Predictions of a model fitted to DFT for materials that may not exist (not calculations)

Q: What does ML-r2SCAN give for the (11-22) surface of Au1 Ti1 (P-6m2)?
A: The WF is 4.07 eV.

Q: What does ML-PBEsol give for the (100) surface of Sr4Zr6ZnBi2Sb2 (I4/mmm)?
A: The WF is 3.30 eV.